Estimated by a model fitted to DFT

## HfO2 in Pca21, In_Hf-F_i pair
ML-HSE06 results
remark: shallow levels aren't counted
location of ε(0/-1) above the valence band edge: 1.35 eV

## monoclinic ZrO2 in P21/c, Y on Zr's site next to interstitial vanadium (V, which isn't a vacancy)
ML-HSE results
remark: shallow levels aren't counted
transition level above valence band (+2/+1): 2.48 eV

## 3C-SiC, Be occupying one Si site paired with Ga substituting for Si at nearest-neighbour distance
ML-HSE06 results
remark: shallow levels aren't counted
-2/-3 level relative to the VBM: 1.89 eV

## sapphire (Al2O3), nearest-neighbor pair of Se replacing an O atom and C in place of one O atom
estimated HSE06 results
remark: shallow levels aren't counted
+6/+4 thermodynamic level (from VBM): 0.85 eV

## bixbyite In2O3 in Ia-3, oxygen atom at an interstitial site beside calcium replacing an indium atom
ML-estimated HSE06 results
remark: shallow levels aren't counted
+2/+1 level relative to the VBM: 0.18 eV

## β-Ga2O3, complex of an extra, interstitial chromium atom and a hydrogen interstitial
ML-estimated HSE06 results
remark: shallow levels aren't counted
ε(+2/+1) above the valence band maximum: 3.18 eV

## wurtzite GaN in P63mc, complex of substitutional Mg on the Ga sublattice and Sr at a Ga site
surrogate HSE06 results
remark: shallow levels aren't counted
ε(-1/-2) above the valence band maximum: 1.38 eV